Estimated by a model fitted to DFT

compound, method, remark, work of separation [J/m²]
Pt(100) on La2O2S(01-11), surrogate r²SCAN+rVV10, this method failed a lab check: work of separation, 1.62
Au(111) on Ir2P(100), surrogate r²SCAN+rVV10, -, 3.1
Ti(0001) on top of Al2SiO5(001) (andalusite type), surrogate r²SCAN+rVV10, this method failed a lab check: a work of adhesion's change between two substrates, 2.17
YH2(110) on SrF2(110), surrogate r²SCAN+rVV10, this method failed a lab check: work of separation, 0.85
NbGa3(112) on YIr2(100), surrogate r²SCAN+rVV10, -, 3.77
Fm-3m ThSe(100) on Pm-3m LaPb3(110), surrogate r²SCAN+rVV10, -, 1
Ti2O(0001) on ε-GaSe(0001), surrogate r²SCAN+rVV10, this method failed a lab check: work of separation, 1.51
P213 FeSi(100) on Fm-3m LiBr(100), surrogate r²SCAN+rVV10, -, 0.59